Neural-network predictions (not first-principles results).

With ML-r²SCAN shifted to the HSE06 gap, we obtain for LaP5 (space group P2_1/m) an efficiency of an ideal solar cell 0.5 μm thick by direct absorption of 7.5 %.
With ML-r²SCAN+rVV10, we obtain for a film of Os(0001) on ZrTe(11-20), fit 3 a contact potential of 1.79 eV.